Predictions of a model fitted to DFT for real and hypothetical materials (not simulated directly).

When SrSmCuS3 in Pnma is calculated with ML-r2SCAN shifted to the HSE06 gap, the birefringence at long wavelengths is 0.070.
We ran ML-r2SCAN shifted to the HSE06 gap with spin–orbit coupling on orthorhombic Fr5I4Cl in Immm, orthorhombic and found that its birefringence at long wavelengths is 0.0033.
When monoclinic ZrHfSe6 in Pm, monoclinic is calculated with ML-r2SCAN+rVV10 shifted to the HSE06 gap, the birefringence at long wavelengths is 0.51.
When CsRb3B4Se8 in P1 is calculated with ML-r2SCAN+rVV10 shifted to the HSE06 gap, the birefringence at long wavelengths is 0.199.
When Ca2V2Ni3O8 in P-1 is calculated with ML-r2SCAN+U shifted to the HSE06 gap, the birefringence at long wavelengths is 0.124.
When K6Sc3Al3Ga2Br24 in Fmm2 is calculated with ML-r2SCAN+rVV10 shifted to the HSE06 gap, the birefringence at long wavelengths is 0.0257.
We ran ML-r2SCAN shifted to the HSE06 gap on Ba3Lu2TeO9 in P-3m1 and found that its birefringence at long wavelengths is 0.0034.
When monoclinic W2Ca3Ba3N8 in P2/m, monoclinic is calculated with ML-r2SCAN shifted to the HSE06 gap, the birefringence at long wavelengths is 0.041.
We ran ML-r2SCAN shifted to the HSE06 gap on monoclinic RbSrCO3(OH) in P21, monoclinic and found that its birefringence at long wavelengths is 0.057.
When monoclinic WSr2O5 in P21/c, monoclinic is calculated with ML-r2SCAN shifted to the HSE06 gap, the birefringence at long wavelengths is 0.049.
We ran ML-r2SCAN+rVV10 shifted to the HSE06 gap on monoclinic TiPtF6 in C2/m, monoclinic and found that its birefringence at long wavelengths is 0.148.
When monoclinic UMg2Li2S6 in C2/m, monoclinic is calculated with ML-r2SCAN shifted to the HSE06 gap, the birefringence at long wavelengths is 0.150.